* V₂Ca₂O₇ [P-1, triclinic]: ML-HSE06 hybrid DFT birefringence 0.103
* AgGaKCsP₂ [P4/mbm, tetragonal]: ML-r²SCAN and r²SCAN+rVV10 birefringence 0.663
* Mn₃MgPo₄ [P-4m2, tetragonal]: ML-HSE06 hybrid DFT birefringence 0.014
* MoBi₂O₆ [C2, monoclinic]: ML-r2SCAN meta-GGA birefringence 0.109
* CoYTe [F-43m, cubic]: ML-HSE06 hybrid DFT birefringence 0.000
* Ga₅Sb₃Te₃ [Pmm2, orthorhombic]: ML-r²SCAN and r²SCAN+rVV10 birefringence 0.056
* InCuO₃ [Cmcm, orthorhombic]: ML-PBEsol+U birefringence 0.693
* SiTeSe [C2/c]: ML-HSE06 hybrid DFT birefringence 0.435
* InSn₃AgS₅ [P2₁, monoclinic]: ML-r2SCAN meta-GGA birefringence 0.197
* GdLi₂NaB₂O₆ [P-1, triclinic]: ML-HSE06 hybrid DFT birefringence 0.066
* HfBaN₂ [R-3m, rhombohedral]: ML-r2SCAN meta-GGA birefringence 0.113
* Sr₂NaI₂Br₃ [P-6, hexagonal]: ML-HSE06 hybrid DFT birefringence 0.023